Calculated results with some random noise added

| Compound | Space group | System | Functional | Remark | Result |
|---|---|---|---|---|---|
| germanium | - | substitutional C on the Ge site paired with an extra F atom between lattice sites at nearest-neighbour distance | approximate HSE06 | - | binding energy of the pair in charge state -1 0.57 eV |
| silicon | - | Ge_Si-Zn_Si complex | approximate HSE06 | - | binding energy for Ge_Si(0) + Zn_Si(0) → Ge_Si–Zn_Si(0) 0.01 eV |
| C | Fd-3m | complex of a germanium atom occupying a carbon site and nitrogen on the carbon site | approximate HSE06 | - | binding energy (positive if they attract) (Fermi level at mid-gap) 1.53 eV |
| LaAlO3 | R-3c | +4 state of Hf in interstitial configuration, rhombohedral | approximate HSE06 | In r2SCAN a form with the displaced host atom further from the guest, or the host further rearranged, lies up to 0.5 eV below the lowest compact form | kinetic barrier to long-range diffusion (in all three dimensions) 3.69 eV |
| α-Al2O3 | R-3c | vacancy of Al next to a vacancy of O | approximate HSE06 | the host may rearrange around v_Al–v_O(-3); v_Al can rearrange into a lower defect | complex binding energy, v_Al(-3) + v_O(0) → v_Al–v_O(-3) 0.22 eV |
| 4H-SiC | - | K interstitial carrying total charge +1 | approximate HSE06 | r2SCAN's barrier changed by -0.42 eV from the smaller supercell to the larger, so it may not be converged in the cell's size; At the highest saddle the closed shell isn't the lowest electronic state | migration barrier (within the (0 0 1) plane) 2.02 eV |
| monoclinic HfO2 | - | complex of Ca occupying one Hf site and the Sn_Hf substitutional defect at nearest-neighbour separation | approximate HSE06 | - | binding energy evaluated at mid-gap 0.07 eV |
| zinc-blende GaAs | F-43m | single C atom replacing As next to the H_i defect | approximate HSE06 | - | binding energy (Fermi level at mid-gap) 1.41 eV |
| WS2 | - | Pd on interstitial sites [0], bulk 2H | approximate HSE06 | - | activation energy for migration (within the (0 0 1) plane) 0.55 eV |
| wurtzite GaN | P63mc | In_Ga-V_Ga pair | approximate HSE06 | In_Ga–v_Ga can rearrange into a lower defect | transition level above valence band (-1/-2) 1.46 eV |
| hexagonal La2O3 | - | nearest-neighbor pair of Si on the La site and N at an O site | approximate HSE06 | - | binding energy (positive if they attract) (N_O(-1) + Si_La(-1) → N_O–Si_La(-2)) 0.73 eV |
| HfZrO4 | Pc | complex of a N_O substitution and substitutional N on the O sublattice, an ordered alloy | approximate HSE06 | N_O–N_O(+4) may not be converged | +4/+3 level below the conduction band minimum 3.96 eV |
| rutile SnO2 | P42/mnm | complex of an Al atom occupying a Sn site and F replacing an O atom | approximate HSE06 | - | binding energy for Al_Sn(-1) + F_O(+1) → Al_Sn–F_O(0) 1.2 eV |
| InGaAs2 | - | Cr_i in the +1 charge state, ordered zinc-blende, unpaired electrons: 5 | approximate HSE06 | - | hopping barrier for long-range diffusion (within the (0 0 1) plane) 0.02 eV |
| hafnon (HfSiO4) | - | F on O's site next to N on O's site | approximate HSE06 | the host may rearrange around F_O–N_O(-2); the host may rearrange around F_O(-1) | pair binding energy at total charge -2 0.15 eV |
| monoclinic ZrO2 | - | Sr occupying one Zr site and N at a site normally held by O on neighbouring sites | approximate HSE06 | N_O–Sr_Zr(0) has rearranged away from the named sites; the host may rearrange around N_O–Sr_Zr(0) | thermodynamic 0/-1 level above the valence band 1.84 eV |
| beta-Ga2O3 | - | complex of C in place of one O atom and a Zr_Ga substitution | approximate HSE06 | - | equilibrium binding energy at the conduction band's bottom 0.7 eV |
| wurtzite AlN | P63mc | H_i-N_i pair | approximate HSE06 | - | thermodynamic charge transition level (+2/+1) from the valence band 0.4 eV |
| InP | F-43m | interstitial K atom in the +1 charge state, zinc-blende | approximate r2SCAN | - | diffusion barrier (in all three dimensions) 1.86 eV |
| BN | F-43m | Mg on B's site next to Si on B's site | approximate HSE06 | - | complex binding energy with E_F at mid-gap 0.6 eV |
| zinc-blende GaSb | - | Be on Ga's site next to interstitial H | approximate HSE06 | - | binding energy evaluated at mid-gap -0.12 eV |
| wurtzite ZnO | - | In on Zn's site next to N on O's site | approximate HSE06 | - | +1/0 thermodynamic level (from VBM) 0.49 eV |
| bulk 2H-WSe2 | - | O_Se substitutional defect paired with the Se monovacancy at nearest-neighbour distance | approximate HSE06 | - | binding energy (positive if they attract) (Fermi level at the valence band's top) 0.32 eV |
| α-quartz SiO2 | P3221 | nearest-neighbour pair of Zr substituting for Si and the C-on-O substitution | approximate HSE06 | C_O–Zr_Si(-1) has rearranged away from the named sites | (0/-1) level measured from the valence band maximum 4.51 eV |